| Compound | Space group | Case | Theory | Remark | Result |
|---|---|---|---|---|---|
| Sr6Y2Al4O15 | C2 | Si on Al's site, in the growth that favours it most | ML-r²SCAN with HSE06 band edges | further charges may be stable | defect formation energy at mid-gap -1.06 eV |
| PdPtGaAl | P2₁ | - | ML-DFT-r2SCAN | - | bulk modulus B 177 GPa |
| Fm-3m LiCl(100) on R-3m Bi(0001) | - | - | ML-r²SCAN+rVV10 | this method failed a lab check | interface separation energy 0.25 J/m^2 |
| AgZn₂InSe₄ | I4̄ | - | ML-DFT-r2SCAN | - | electronic dielectric permittivity εel (r2SCAN meta-GGA) 7.36 |
| Pt in W at 400 K | - | - | ML-DFT-r2SCAN | - | GB segregation free energy -1.75 eV |
| Rb₇Li₈TlMo₈O₃₂ | P6₃ | neutral Rb-site vacancy, Rb-rich | ML-DFT-r2SCAN | - | formation energy E_f 4.75 eV |
| InP3 on CdS(0001) | - | - | ML-DFT-r2SCAN | - | specific interface energy γi 0.58 J/m^2 |
| a-Zn–Ag–As–Se (22 at.% Zn, 4 at.% Ag, 15 at.% As and 59 at.% Se) | - | - | ML-DFT-r2SCAN | a learned potential made the glass | static dielectric constant 13.2 |
| Bi₁₀Mo₃O₂₄ | C2 | Al atom occupying a Mo lattice site | ML-r²SCAN with HSE06 band edges | further charges may be stable | ε(0/1-) − Ev 0.73 eV |
| a-MgSiTaOx (Mg:Si:Ta = 65:26:9) | - | - | ML-r²SCAN+rVV10 | a learned potential made the glass | ρ 3.67 g/cm3 |
| a-Si-Ti-Mg-O-N (cation ratio Si:Ti:Mg = 88:8:4, N/(N+O) = 0.06) | - | - | an ML model of a learned potential | - | ρ 2.30 g/cm3 |
| aluminum nitride (AlN) | P6₃mc | Al antisite on the N site | ML-r²SCAN with HSE06 band edges | further charges may be stable | ε(0/1-) − Ev 4.04 eV |
| rhombohedral Bi (011̄2)/tetragonal AgInTe₂ (001) interface | - | - | ML-r²SCAN+rVV10 with HSE06 band edges | this method failed a lab check | barrier height ΦBn 0.41 eV |
| Pnma MoO3(100) on R-3m TlErS2(0001) | - | - | ML-r²SCAN+rVV10 with HSE06 band edges | 4f levels left out | VBM of MoO₃ relative to TlErS₂ -3.03 eV |
| Ag2BeSiS4 | I-4 | interstitial H | an ML model of the study of a defect (r²SCAN, against HSE06's band edges) | further charges may be stable | defect formation energy for a midgap Fermi level, minimized over the allowed atomic chemical potentials 1.98 eV |
| calcium pyrovanadate (Ca₂V₂O₇) | C2/m | Li atom occupying a Ca lattice site | ML-DD-RSH-CAM | further charges may be stable | ε(0/1-) − Ev 2.25 eV |